* YHBrCl (R3m): ML-r2SCAN and r2SCAN+rVV10 static dielectric constant ε0 7.3
* Pnma Ni2Ge(001) on F-43m BAs(110): ML-r2SCAN+rVV10 (remark: this method failed a lab check) work of separation W_sep 2.32 J m-2
* Mg3 O2 (R-3m): ML-r2SCAN resistivity ρ at 300 K 11.9 μΩ cm
* CoZr/amorphous HfSiO4 gate stack, with 7 interfacial O atoms per nm²: ML-r2SCAN (remark: a learned potential made the glass) unrelaxed work of separation 2.10 J m-2
* Fm-3m Rb2Se(110) on Pna21 CdP2(100): ML-r2SCAN+rVV10 (remark: this method failed a lab check) work of separation W_sep 0.58 J m-2
* Ti4NbRh3 (P4/mmm): ML-r2SCAN estimated band gap 0.00 eV
* P42/mnm SnO2(101) covered by P63/mmc Ti(10-10): ML-r2SCAN+rVV10 with HSE06 band edges (remark: this method failed a lab check) barrier height ΦBn -0.37 eV
* (2 0 1)-oriented Sb1 Sc1 Se3 surface (Pnma): ML-r2SCAN+rVV10 surface energy γ 0.35 J m-2